Surrogate-model predictions for known or invented materials:

| formula | space group | case | theory | dissolution energy from the elemental solute [eV] |
|---|---|---|---|---|
| body-centered cubic Ga | Im-3m, No. 229 | platinum dissolved at low concentration | ML-r2SCAN | -1.2 |
| Pt | - | palladium dissolved at low concentration | ML-r2SCAN | -0.2 |
| Ir | Fm-3m | dilute Au solute | ML-r2SCAN | 1.4 |
| alpha-Cr | - | germanium dissolved at low concentration | ML-r2SCAN | 0.0 |